Within ML-DD-RSH-CAM, O vacancy in CaTa2O6 in C2/c (remark: further charges may be stable) is found to have a donor level (+/0) above E_v of 5.0 eV.

Within ML-hybrid DFT (HSE06), Ag2CrGaSe4 in I-4, no. 82 is found to have an estimated energy gap of 0.4 eV.